* CuInSe2(101) covered by ε-GaSe(0001): ML-r²SCAN+rVV10 with HSE06 band edges valence band step from the substrate to the film 0.1 eV
* Pnnm RuSb2(010) on R-3c IrF3(0001): ML-r²SCAN+rVV10 with HSE06 band edges valence band step from the substrate to the film 0.6 eV
* ZnSe(110) covered by LaInO3(001): ML-r²SCAN+rVV10 with HSE06 band edges valence band step from the substrate to the film -1.5 eV
* zinc-blende BN(110) covered by AuI(001): ML-r²SCAN+rVV10 with HSE06 band edges valence band step from the substrate to the film 2.8 eV
* Cmc21 SrBi2Ta2O9(110) on I-42d SiO2(110), fit 2: ML-r²SCAN+rVV10 with HSE06 band edges valence band step from the substrate to the film 1.6 eV
* F-43m ZnSe(110) on Pnma Mg2SiO4(100): ML-r²SCAN+rVV10 with HSE06 band edges valence band step from the substrate to the film 1.9 eV
* MoSe2(0001) covered by TiO2(112) (I4_1/amd): ML-r²SCAN+rVV10 with HSE06 band edges valence band step from the substrate to the film -3.1 eV
* AlInAs2(001) [zincblende (100)] covered by GaP(111)B: ML-r²SCAN+rVV10 with HSE06 band edges valence band step from the substrate to the film 0.0 eV
* SnO2(110) covered by ZnGa2O4(111): ML-r²SCAN+rVV10 with HSE06 band edges valence band step from the substrate to the film 1.3 eV
* Pnma SrZrO3(001) on R-3m Bi2Te3(0001): ML-r²SCAN+rVV10 with HSE06 band edges valence band step from the substrate to the film -1.8 eV
* CuGaS2(101) covered by AlGaN2(010) [wurtzite (10-10)], coincidence cell 2: ML-r²SCAN+rVV10 with HSE06 band edges valence band step from the substrate to the film -1.3 eV
* hexagonal ZnS(0001)A [4H polytype] covered by AgBr(110), coincidence cell 2: ML-r²SCAN+rVV10 with HSE06 band edges valence band step from the substrate to the film 0.5 eV
* Ga2AsP(100) [zincblende (110)] covered by cubic ZrO2(110): ML-r²SCAN+rVV10 with HSE06 band edges valence band step from the substrate to the film -3.3 eV
* Pnma SrZrO3(001) on C2/c LiTa3O8(110): ML-r²SCAN+rVV10 with HSE06 band edges valence band step from the substrate to the film 0.7 eV
* InTaO4(010) covered by Sr3Ti2O7(001): ML-r²SCAN+rVV10 with HSE06 band edges valence band step from the substrate to the film 0.8 eV
* hexagonal GaN(10-10) covered by CdP2(010): ML-r²SCAN+rVV10 with HSE06 band edges valence band step from the substrate to the film 1.3 eV